Learned estimates of DFT results for known or invented materials (not calculations):

ML-DFT-r2SCAN gives YSc₆Be₃In₉Ni₂Au₃ in C2/m, #12 a resistivity times mean free path of 24.8 ×10⁻¹⁶ Ω m².